# Properties predicted by machine learning for real and hypothetical materials (not calculations)

P4/mmm NbRu(110) on P63/mmc Nb2AlC(0001) / ML-r²SCAN+rVV10 (remark: this method failed a lab check) / W_sep 5.40 J/m^2
BaSrTi2O6(110) (I4mm) [perovskite (100)] covered by MnO2(100) (P42/mnm) / ML-r²SCAN+rVV10 with HSE06 band edges / valence band step from the substrate to the film -0.05 eV